Machine-learning estimates for known or invented materials:

Calculations on a (211)-oriented cubic SrZn3S4 surface (space group P-43m) with ML-r2SCAN yield a surface energy per unit area of 0.45 J/m2. Calculations on a (01-12)-oriented rhombohedral KSr3(CO3)4 surface (space group R32) with ML-r2SCAN yield a surface energy per unit area of 0.44 J/m2. Calculations on the (110) surface of Mg2Zn3Sb4Se11 (space group C2/c) with ML-r2SCAN+rVV10 yield a surface energy per unit area of 0.41 J/m2. Calculations on a (211)-oriented orthorhombic Sr2Cu2O5 surface (space group Pbam) with ML-r2SCAN yield a surface energy per unit area of 0.96 J/m2.